Estimates for ideal, clean interfaces

Task: estimate the ML-estimated r2SCAN+rVV10 result for P63/mmc Ti2AlN(0001) deposited on P63/mmc Ru(10-11).
Answer: work of separation 6.41 J/m²

Task: estimate the ML-estimated r2SCAN+rVV10 result for Fm-3m Rb2Se(111) deposited on P42/ncm AuBr(001).
Answer: work of separation 0.24 J/m²

Task: estimate the ML-estimated r2SCAN+rVV10 result for Pm-3m VIr3(110) on Cmc21 Ge2ON2(110) (remark: this method failed a lab check: work of separation).
Answer: work of separation 2.74 J/m²

Q: What does ML-estimated r2SCAN+rVV10 give for Fm-3m SrS(100) deposited on P63mc AlN(10-10)?
A: The work of separation is 0.81 J/m².

Q: What does ML-estimated r2SCAN+rVV10 give for Fm-3m SnTe(111) deposited on Fd-3m C(111)?
A: The work of separation is 2 J/m².

Q: What does ML-estimated r2SCAN+rVV10 give for Cmmm Nb5B6(010) deposited on F-43m ScAuSn(110) (remark: this method failed a lab check: work of separation)?
A: The work of separation is 3.34 J/m².

Q: What does ML-estimated r2SCAN+rVV10 give for Pnnm PtGe2(110) deposited on F-43m GaN(110) (remark: this method failed a lab check: work of separation)?
A: The work of separation is 1.54 J/m².

Task: estimate the ML-estimated r2SCAN+rVV10 result for Im-3m Nb(110) on Fm-3m PbTe(111) (remark: this method failed a lab check: work of separation).
Answer: work of separation 1.99 J/m²

Task: estimate the ML-estimated r2SCAN+rVV10 result for I-42d ZnGeAs2(101) deposited on Pm-3m SrZrO3(110).
Answer: work of separation 0.83 J/m²

Task: estimate the ML-estimated r2SCAN+rVV10 result for Fm-3m Au(100) on I4/mcm Ta2B(001).
Answer: work of separation 4.43 J/m²

Q: What does ML-estimated r2SCAN+rVV10 give for I-42d AgInS2(101) on P4mm BaTiO3(110)?
A: The work of separation is 0.73 J/m².

Task: estimate the ML-estimated r2SCAN+rVV10 result for I4/mcm Cr5B3(112) deposited on R-3m CaUO4(01-12) (remark: this method failed a lab check: work of separation).
Answer: work of separation 2.77 J/m²

Q: What does ML-estimated r2SCAN+rVV10 give for Pnma Co2Si(001) deposited on R-3m AgScO2(0001) (remark: this method failed a lab check: work of separation)?
A: The work of separation is 2 J/m².

Q: What does ML-estimated r2SCAN+rVV10 give for the Sr-ended SrHfO3(101)/Al(111) interface (remark: this method failed a lab check: a work of adhesion's change between two substrates)?
A: The work of separation is 1.19 J/m².

Task: estimate the ML-estimated r2SCAN+rVV10 result for Pm-3m ZrIr3(100) deposited on P6/mmm LaGa2(10-11).
Answer: work of separation 4.13 J/m²

Q: What does ML-estimated r2SCAN+rVV10 give for Fm-3m La(111) deposited on P63/mmc CaIn2P2(0001) (remark: this method failed a lab check: work of separation)?
A: The work of separation is 2.37 J/m².